# Values estimated by a neural network for real and hypothetical materials (not first-principles results)

## Ca3SnSe4 [P4/mmm]
ML-GW (G0W0@r2SCAN) results
estimated min. direct gap (incl. SOC): 0.95 eV

## Al4Zn2In2TeS10 [P-1]
ML-r2SCAN+rVV10 results
estimated min. direct gap (incl. SOC): 2.15 eV